* BaN2Br2 (space group C2/m): ML-r²SCAN + SOC conduction-band spin splitting Δ$_c$ 0.0 meV
* cubic LaRhSn (space group F-43m, No. 216): ML-r2SCAN meta-GGA imaginary part of the interband dielectric function at 3 eV 12.5